# Neural-network predictions for possibly hypothetical materials

ML-r2SCAN+rVV10 with HSE06 band edges predicts that the W(110)/rhombohedral perovskite-structured LaAlO3(11−20) interface has an n-SBH of 1.37 eV.

ML-r2SCAN+rVV10 with HSE06 band edges predicts that Co(0001) on GaN(11−20) (wurtzite structure) has an n-SBH of 1.21 eV.

ML-r2SCAN+rVV10 with HSE06 band edges gives the Cu(111)/rock salt-structured KBr(110) interface an n-SBH of 2.30 eV.

ML-r2SCAN+rVV10 with HSE06 band edges gives the TiN(001)/antifluorite-structured Li2O(111) interface an n-SBH of 3.31 eV.

ML-r2SCAN+rVV10 with HSE06 band edges gives Cu3Au(111) on Ca-ended CaTiO3(010) (orthorhombic perovskite structure) an n-SBH of 1.29 eV.

ML-r2SCAN+rVV10 with HSE06 band edges gives the Ag(001)/fluorite-structured BaF2(111) interface an n-SBH of 3.38 eV.

ML-r2SCAN+rVV10 with HSE06 band edges gives the Sn(100)/K2NiF4-structured Sr2TiO4(001) interface an n-SBH of 0.33 eV.

ML-r2SCAN+rVV10 with HSE06 band edges gives the CuAu(101)/fluorite-structured ThO2(111) interface an n-SBH of 2.87 eV.